Rough figures, taken from calculations and perturbed at random

Within approximate HSE06, Al on Zr's site next to a vacancy of O in monoclinic ZrO2 is found to have a binding energy (positive if they attract) (Fermi level at the conduction band's bottom) of 0.27 eV. The In-on-Si substitution with the Zn-on-Si substitution as its nearest neighbour in silicon was studied in approximate HSE06, where its 0/-1 thermodynamic level (from VBM) equals 0.27 eV. Substitutional tungsten on the hafnium sublattice in HfZrO4 (Pc) (an ordered alloy) was studied in approximate HSE06 (remark: some electrons of W_Hf(-3) may be the host's own; some electrons of W_Hf(-4) may be the host's own), where its depth of the -3/-4 level below the CBM equals 0.74 eV. Within approximate HSE06, aluminum replacing a titanium atom paired with sodium at a strontium site in antiferrodistortive SrTiO3 (remark: sensitive to the host's soft mode; the perfect host can distort, which the reference lacks; the host may rearrange around Al_Ti–Na_Sr(0)) is found to have a binding energy (positive if they attract) (between neutral defects) of 1.09 eV. A single Ti atom replacing Ga with Ge occupying one Ga site as its nearest neighbour in β-Ga2O3 was studied in approximate HSE06, where its thermodynamic +2/+1 level above the valence band equals 2.57 eV. The first-neighbour pair formed by a vacancy on the N sublattice and Ge at a site normally held by Si in beta-Si3N4 (P63/m) was studied in approximate HSE06, where its energy lowering upon pairing, Ge_Si(-2) + v_N(-1) → Ge_Si–v_N(-3) equals 1.08 eV. Migration of interstitial ruthenium in GeO2 (P42/mnm) (rutile, charge +2) was studied in approximate r2SCAN, where its diffusion barrier (along [1 0 0]) equals 2.54 eV. Within approximate HSE06, a complex of carbon at an oxygen site and a copper atom at an interstitial site in alpha-quartz SiO2 (remark: C_O–Cu_i(+3) may not be converged; the host may rearrange around C_O–Cu_i(+3)) is found to have a thermodynamic charge transition level (+3/+2) from the valence band of 0.24 eV. Within approximate HSE06, Sb_int with charge +5 in Al2O3 (corundum) (remark: In r2SCAN a form with the displaced host atom further from the guest, or the host further rearranged, lies up to 0.7 eV below the lowest compact form) is found to have a migration energy (in all three dimensions) of 4.73 eV. Within approximate HSE06, a H_i interstitial beside a vacancy on the In site in InGaZnO4 (P2/m) (an ordered alloy) is found to have a pair binding energy at total charge -1 of 2.18 eV. Within approximate HSE06, a nearest-neighbor pair of nitrogen substituting for oxygen and aluminum at a lanthanum site in hexagonal La2O3 is found to have a transition level above valence band (+2/-1) of 1.74 eV. Substitutional F on the S sublattice paired with a missing Mo atom in 2H-MoS2 (P63/mmc) was studied in approximate HSE06, where its position of the 0/-1 level above the VBM equals 0.31 eV. Within approximate HSE06, H_int^-1 in WS2 (P63/mmc) (bulk 2H) (remark: r2SCAN's barrier changed by -0.10 eV from the smaller supercell to the larger, so it may not be converged in the cell's size) is found to have a migration barrier (within the (0 0 1) plane) of 0.65 eV. Within approximate HSE06, the Sc_Al substitutional defect next to one Hf atom in place of a host Al atom in wurtzite AlN (P63mc) is found to have a binding energy (positive if they attract) (Fermi level at mid-gap) of -0.01 eV. Within approximate HSE06, F replacing an O atom next to substitutional La on the Zr sublattice in zircon (ZrSiO4) is found to have a thermodynamic +1/0 level above the valence band of 0.83 eV. Within approximate HSE06, Ca on Hf's site next to La on Hf's site in monoclinic HfO2 (remark: the host may rearrange around Ca_Hf–La_Hf(0); the host may rearrange around Ca_Hf(0)) is found to have a neutral complex dissociation energy of 0.99 eV. C_O with a neighbouring V_O carrying total charge 0 in Y2O3 (Ia-3) (bixbyite) was studied in approximate HSE06, where its hopping barrier for long-range diffusion (in all three dimensions) equals 2.77 eV. P on C's site next to S on C's site in 4H-SiC was studied in approximate HSE06, where its binding energy (positive if they attract) (between neutral defects) equals -0.16 eV. A single As atom replacing N as a nearest neighbour of Li at a site normally held by Ga in hexagonal GaN was studied in approximate HSE06 (remark: As_N–Li_Ga can rearrange into a lower defect), where its pair binding energy at total charge +1 equals 2.92 eV. A B atom occupying a Ga site next to interstitial H in ZB GaAs was studied in approximate HSE06, where its binding energy of the neutral pair equals 0.56 eV. Diffusing Ru interstitials [+2] in SnO2 (P42/mnm) (rutile) was studied in approximate r2SCAN (remark: At the highest saddle the closed shell isn't the lowest electronic state; If the spin changes on the way, to 2 unpaired electrons, the barrier in r2SCAN could be as low as 1.88 eV), where its long-range migration barrier (in all three dimensions) equals 2.53 eV. Within approximate HSE06, interstitial O in bixbyite In2O3 is found to have an energy of the +1/0 transition above the valence band top of 0.66 eV. S on the C sublattice paired with substitutional S on the C site at nearest-neighbour distance in cubic diamond (C) was studied in approximate HSE06, where its transition level below conduction band (-1/-2) equals 0.91 eV. Within approximate HSE06, the B-on-Mg substitution adjacent to the Ga_Mg substitutional defect in rock-salt MgO (remark: B_Mg–Ga_Mg(-3) has rearranged away from the named sites; the host may rearrange around B_Mg–Ga_Mg(-3); some electrons of B_Mg–Ga_Mg(-3) may be the host's own; some electrons of B_Mg(-2) may be the host's own) is found to have a binding energy (positive if they attract) (B_Mg(-2) + Ga_Mg(-1) → B_Mg–Ga_Mg(-3)) of 1.32 eV. Within approximate r2SCAN, Mg_Zn–V_Zn pair, q = -2 in zinc-blende ZnSe is found to have a long-range migration barrier (in all three dimensions) of 1.24 eV. Within approximate HSE06, mobile interstitial Na carrying total charge +1 in TiO2 (rutile) is found to have a migration energy (along [0 0 1]) of 0.08 eV.